Properties predicted by machine learning for known or invented materials

When SiAlCaON glass (27.8 at.% Si, 7.2 at.% Al, 1.1 at.% Ca, 56.9 at.% O and 7 at.% N) is calculated with an ML model of a learned potential, the specific mass is 2.43 g/cm³. We ran an ML model of a learned potential on SiTiON glass (24 at.% Si, 12.9 at.% Ti, 41.6 at.% O and 21.5 at.% N) and found that its specific mass is 3.08 g/cm³.